Estimated by a model fitted to DFT

SiC, Ta interstitial, q = 0, 3C by ML-estimated r2SCAN -> long-range migration barrier 1.64 eV
monoclinic HfO2 [P21/c], In on Hf's site next to interstitial Cr by ML-predicted HSE06 -> binding energy associated with In_Hf(-1) + Cr_i(+2) → In_Hf–Cr_i(+1) 0.83 eV
Si, mobile interstitial Zr [+2], diamond-cubic by ML-predicted HSE06 -> rate-limiting migration barrier 1.88 eV
beta-Si3N4, vacancy on the Si sublattice as a nearest neighbour of Y substituting for Si by ML-HSE06 (remark: shallow levels aren't counted) -> transition level for -4/-5 relative to the VBM 3.95 eV
wurtzite ZnO, 1NN complex of the Ag_Zn substitutional defect with Ni occupying one Zn site by ML-estimated HSE06 (remark: shallow levels aren't counted) -> transition level above valence band (+2/+1) 0.08 eV
wurtzite GaN, fluorine at a nitrogen site paired with a lithium interstitial by ML-estimated HSE06 -> binding energy of the pair in charge state +3 -1.01 eV
bulk hexagonal BN, 1NN complex of Cl occupying one N site with B on the N sublattice by ML-HSE06 (remark: shallow levels aren't counted) -> E(+1/0) − E_VBM 3.01 eV
zinc-blende GaP, one H atom in an interstitial position and Cl occupying one P site on neighbouring sites by ML-predicted HSE06 -> defect-pair binding energy for Cl_P(+1) + H_i(-1) → Cl_P–H_i(0) 1.22 eV
monoclinic ZrO2, Li_Zr-O_i pair by ML-estimated HSE06 -> charge-conserving binding energy for Li_Zr(-3) + O_i(0) → Li_Zr–O_i(-3) 0.68 eV
C-type Y2O3, Ti replacing an Y atom beside N substituting for O by surrogate HSE06 -> pair binding energy (N_O(-1) + Ti_Y(0) → N_O–Ti_Y(-1)) 0.48 eV
quartz-type GeO2, I on the O site next to K substituting for Ge by estimated HSE06 -> binding energy for E_F pinned at the host's own trapped hole's level 2.01 eV
wurtzite AlN, Cd on Al's site next to Si on Al's site by estimated HSE06 -> binding energy (positive if they attract) (Cd_Al(0) + Si_Al(+1) → Cd_Al–Si_Al(+1)) 0.24 eV
zinc-blende GaAs, As substituting for Ga adjacent to Na on the Ga sublattice by surrogate HSE06 -> binding energy of the pair in charge state -1 0.73 eV
LiTaO3, Na interstitial carrying total charge +1, rhombohedral by ML-predicted HSE06 -> migration barrier 1.47 eV
α-quartz SiO2 [P3221], Zn-on-Si substitution immediately neighbouring the F interstitial by surrogate HSE06 -> binding energy (positive if they attract) (Zn_Si(-1) + F_i(0) → Zn_Si–F_i(-1)) 1.76 eV